Predictions of a model fitted to DFT for possibly hypothetical materials (not first-principles results):

* Zn<sub>2</sub>Sc<sub>2</sub>O<sub>5</sub> in Pnnm, No. 58: ML-r²SCAN conduction-band effective mass 0.48 mₑ
* RbTlRuI4Br2 in P-1: ML-r²SCAN+rVV10 conduction-band effective mass 3.8 mₑ
* Tl<sub>3</sub>AlF<sub>6</sub> in Fm-3m, No. 225: ML-r²SCAN+U conduction-band effective mass 0.61 mₑ
* SbIn<sub>2</sub>O<sub>4</sub> in P4/nnc, No. 126: ML-r²SCAN+rVV10 conduction-band effective mass 0.69 mₑ
* SnGeTe2 in Pmc21: ML-r²SCAN, without spin-orbit coupling, over all directions conduction-band effective mass 0.253 mₑ
* Sr<sub>16</sub>ThZr<sub>7</sub>Mn<sub>8</sub>O<sub>48</sub> in C222, No. 21: ML-r²SCAN+U conduction-band effective mass 1.13 mₑ
* K<sub>2</sub>TlTiCl<sub>6</sub> in P-1, No. 2: ML-r²SCAN+U+rVV10 conduction-band effective mass 4.7 mₑ
* Sc(IO<sub>3</sub>)<sub>3</sub> in P2<sub>1</sub>/c, No. 14: ML-r²SCAN conduction-band effective mass 2.06 mₑ